A fitted model's guesses for materials that may not exist (not calculations):

crystal	symmetry	method	vl [km s⁻¹]
tetragonal Ca-Sn-Pt compound CaSnPt5	I-4m2, no. 119	ML-DFT (r2SCAN)	4.04
monoclinic thallium sulfide (Tl2S3)	Cc, no. 9	ML-r²SCAN+rVV10	2.24
NbIrAl2	P4/mmm	ML-DFT (r2SCAN)	5.93
orthorhombic Mg14MnPO16	Pna21, no. 33	ML-r²SCAN+U	9.23
tetragonal strontium iridium indium germanide (Sr2Ir2InGe)	P4mm, no. 99	ML-DFT (r2SCAN)	3.46
tetragonal calcium nickel gallium phosphide (Ca2Ni7GaP3)	I-4m2, no. 119	ML-DFT (r2SCAN)	5.97
tetragonal tungsten rhenium boride (WReB2)	I41md, no. 109	ML-DFT (r2SCAN)	6.26
monoclinic V-Al compound V3Al2	C2/c, no. 15	ML-DFT (r2SCAN)	7.06
cubic zirconium aluminum nickel sulfide (Zr12Al5NiS28)	Fd-3m, no. 227	ML-DFT (r2SCAN)	5.87
tetragonal La-Ag-Cu-Ga compound LaAgCuGa2	I-4m2, no. 119	ML-DFT (r2SCAN)	4.16
cubic GeSO4	P213, no. 198	ML-DFT (r2SCAN)	3.40
triclinic nickel boride (Ni4B7)	P-1, no. 2	ML-DFT (r2SCAN)	8.11
cubic molybdenum gold silicide (Mo24AuSi7)	Im-3, no. 204	ML-DFT (r2SCAN)	6.86
orthorhombic Hf6Sc15B2Mo	Pmn21, no. 31	ML-DFT (r2SCAN)	4.79
cubic platinum copper germanide (Pt5Cu5Ge2)	F-43m, no. 216	ML-DFT (r2SCAN)	4.19
MnYZrGa	F-43m	ML-DFT (r2SCAN)	4.59
triclinic La-Zn-Ga compound La2ZnGa2	P-1, no. 2	ML-DFT (r2SCAN)	3.87
LaSc6Zn10Cu2Rh3	Fmmm	ML-DFT (r2SCAN)	4.75
Sm2TeS2	P-3m1	ML-r²SCAN+rVV10	4.10
orthorhombic calcium lanthanum sulfide (CaLa3S4)	Cmmm, no. 65	ML-r²SCAN+rVV10	5.27
tetragonal lanthanum nickel titanium silicide (La2NiTi3Si4)	P-4m2, no. 115	ML-DFT (r2SCAN)	6.09
SrSc4Pt5	P4/mmm	ML-r²SCAN+rVV10	4.05
triclinic Li3GaMo2O6(AsO4)2	P-1, no. 2	ML-DFT (r2SCAN)	5.80
tetragonal La-Ag-Mn-Al compound La2Ag4Mn3Al	P-4m2, no. 115	ML-DFT (r2SCAN)	3.80
monoclinic barium strontium aluminum sulfide (Ba2SrAl6S12)	P21, no. 4	ML-DFT (r2SCAN)	4.90
Mn2Fe3W(NbO4)6	R3	ML-r²SCAN+U	6.39
orthorhombic La6Si8Ge4Ir3	Pmma, no. 51	ML-DFT (r2SCAN)	4.94
rhombohedral barium zirconium phosphide (BaZrP2)	R-3m, no. 166	ML-r²SCAN+rVV10	5.42
cubic nickel uranium sulfide (NiU2S4)	Fd-3m, no. 227	ML-DFT (r2SCAN)	4.08
hexagonal Y-Pd-Pt-Sn compound Y3PdPt2Sn3	P-62m, no. 189	ML-DFT (r2SCAN)	4.38
tetragonal Ti4Nb4Zn9Cu6Rh5	P-42m, no. 111	ML-DFT (r2SCAN)	5.35
monoclinic Y4N2Se2O	Pc, no. 7	ML-DFT (r2SCAN)	5.43